Machine-learning estimates for possibly hypothetical materials (not calculations):

CuNbS4Si [I-43m] | ML-r²SCAN+rVV10 | formation energy from the elements: -0.77 eV per atom
CsErNb4O12 [P21/c] | ML-r²SCAN | electron effective mass m*: 2.51 m_0
glassy W13.4Ta8.5Hf5.5O72.6 | ML-r²SCAN+rVV10 (remark: a learned potential made the glass) | Young's modulus (Y): 55 GPa
Cr2CsGa9GeO22 [P-1] | ML-r²SCAN | electron effective mass m*: 14.3 m_0
glassy Si18Sr12.7Mg10.2O59 | ML-r²SCAN (remark: a learned potential made the glass) | E_form: -3.09 eV per atom
BaMg2Rh2 [P-4m2] | ML-r²SCAN | formation energy from the elements: -0.27 eV per atom
Ba3GdGaCu3O9 [P42/nnm], (100) surface | ML-r²SCAN | E_vac − E_VBM: 4.52 eV
a-ScCu (atomic ratio Sc:Cu = 81:19, 2.513 g/cc) | ML-r²SCAN+rVV10 (remark: a learned potential made the glass) | E_form: 0.09 eV per atom
Ag6Ba8Rh [R-3] | ML-r²SCAN | elastic shear modulus: 8.4 GPa
TaNb2Al3Co6 [Cm] | ML-r²SCAN | ωp: 2.11 eV
LaAl0.25In0.75O3/La0.5Bi0.5InO3 on SrTiO3(001) | an ML model of a dielectric-dependent hybrid with spin–orbit coupling (remark: this method failed a lab check) | hole barrier from LaAl0.25In0.75O3 into La0.5Bi0.5InO3: -0.56 eV
glassy Y20.2Zr16.5O63.3 | ML-r²SCAN+rVV10 (remark: a learned potential made the glass) | E_form: -3.77 eV per atom
GaO3Sr [C2/m] | ML-r²SCAN+rVV10 | electron effective mass m*: 0.78 m_0
In(101) on NaTaO3(001) (orthorhombic perovskite structure) | ML-r²SCAN+rVV10 (remark: this method failed a lab check) | work of separation (WoS): 0.51 J m-2
β-Al1.5Ga0.5O3/β-Al0.5In0.25Ga1.25O3 on β-Ga2O3(−201) | an ML model of a dielectric-dependent hybrid with spin–orbit coupling (remark: this method failed a lab check) | electron barrier from β-Al1.5Ga0.5O3 into β-Al0.5In0.25Ga1.25O3: -0.93 eV
C19H38O7 [P1], potassium on the hydrogen site | ML-HSE (remark: further charges may be stable) | (0/-1) level relative to the valence band maximum: 5.87 eV
ordered Hg0.5Mg0.5Te(001) slab [P-4m2], from the bulk band edges | ML-HSE | E_vac − E_VBM: 5.70 eV
La2GeTe4 [Cmcm], (110) surface | ML-r²SCAN+rVV10 | surface energy per unit area: 0.41 J m-2
Hg4BeS5 [I-4], P on S's site, in the growth that favours it most | ML-r²SCAN with HSE06 band edges (remark: further charges may be stable) | formation energy with the Fermi level at midgap: 1.14 eV
Cs2KN3O6Ta6(010) slab [Pmm2] | ML-r²SCAN | work function: 1.59 eV
yttrium(10-10)/single-layer WSSe (S side down) contact | ML-r²SCAN+rVV10 with HSE06 band edges (remark: this method failed a lab check) | φBn: 0.76 eV
BiSnY2 [R-3m] | ML-r²SCAN | estimated bandgap energy: 0.00 eV
S5TeO18 [P-3] | ML-r²SCAN+U (remark: without LO-TO splitting) | ω_max(Γ): 1455 cm⁻¹
Ti2Mn2IrScAl2 [P-4m2] | ML-r²SCAN | K0: 122 GPa
CsF3Ni [I4/mcm] | ML-r²SCAN and HSE06 | optical permittivity ε_opt: 2.45
AcBaFe2O5 [P-1], calculated at 300 K | ML-r²SCAN | lattice thermal conductivity without isotope scattering: 2.11 W/(m K)
Zn0.375Mg0.625Se/In0.75Al0.25As0.25P0.75 on GaSb(001) | ML-HSE06 with spin–orbit coupling (remark: this method failed a lab check) | electron barrier from Zn0.375Mg0.625Se into In0.75Al0.25As0.25P0.75: -0.41 eV
Ti3MnZn2C [Fd-3m] | ML-r²SCAN | K0: 131 GPa
Si2H4C5O10 [P4/mmm], calculated at 300 K | ML-r²SCAN | lattice thermal conductivity without isotope scattering: 2.50 W/(m K)
Y2O2(O2) [P-1] | ML-r²SCAN+rVV10 | static relative permittivity: 11.6
HfO4Sr2 [P42/ncm], neutral strontium vacancy defect, Sr-rich | ML-r²SCAN | formation enthalpy: 8.95 eV
HfRhMn2 [P4/mmm] | ML-r²SCAN | elastic shear modulus: 59 GPa